# Learned estimates of DFT results

When Ru(0001) on LaScO3(100) (orthorhombic perovskite structure) is calculated with ML-r2SCAN+rVV10 (remark: this method failed a lab check), the W_sep is 1.68 J m-2. When Nb(110) on Li-ended LiAlO2(101) (γ-LiAlO2 structure) is calculated with ML-r2SCAN+rVV10 (remark: this method failed a lab check), the W_sep is 1.16 J m-2. We ran ML-r2SCAN+rVV10 on diamond-structured C(110) covered by V(110) (remark: this method failed a lab check) and found that its W_sep is 6.10 J m-2. We ran ML-r2SCAN+rVV10 on Sr(001) on TaSi2(10−11) (C40 structure) (remark: this method failed a lab check) and found that its W_sep is 1.84 J m-2. We ran ML-r2SCAN+rVV10 on Nb2C(0001) covered by Ru(0001) (remark: this method failed a lab check) and found that its W_sep is 5.88 J m-2. When Bi(0001) on InTaO4(−111) (wolframite structure) is calculated with ML-r2SCAN+rVV10 (remark: this method failed a lab check), the W_sep is 0.40 J m-2. We ran ML-r2SCAN+rVV10 on NbC(001) covered by CoAl(110) (remark: this method failed a lab check) and found that its W_sep is 2.65 J m-2. When AgMg(110) on Ta2Si(112) (CuAl2 structure) is calculated with ML-r2SCAN+rVV10 (remark: this method failed a lab check), the W_sep is 2.53 J m-2.